Surrogate-model predictions

polar orthorhombic HfO2, W atom occupying a Hf site next to Y replacing a Hf atom
functional: surrogate HSE06
remark: shallow levels aren't counted
transition level above valence band (-5/-7): 5.89 eV